Ti7V2Sn2C7N (space group P3m1, no. 156)
functional: ML-r2SCAN
shear modulus: 140 GPa

two-layer WO2F2
functional: ML-r²SCAN+rVV10
remark: this method failed a lab check
work of separation: 0.35 J/m²

Zr3Ti9Nb6InN14 (space group P-31m), (2-1-11) surface
functional: ML-PBEsol
surface energy: 2.0 J/m²

CdSnAsP (space group I212121, no. 24), H_i center
functional: ML-r²SCAN+rVV10 with HSE06 band edges
remark: further charges may be stable
transition level above valence band (+1/0): 0.7 eV

film of I-42m Cu2CdSiTe4(001) on P63mc ZnO(10-10), coincidence cell 3
functional: ML-r²SCAN+rVV10 with HSE06 band edges
valence offset (film less substrate): 1.9 eV

amorphous Zr35Ti30La20Sr15 oxide
functional: ML-r2SCAN
remark: a learned potential made the glass
static dielectric constant: 22

SbBi (space group P213, no. 198)
functional: ML-r²SCAN+rVV10
estimated band gap: 0.1 eV

Au (space group Fm-3m), dilute Cr solute
functional: ML-r2SCAN
heat of solution from its element: -0.3 eV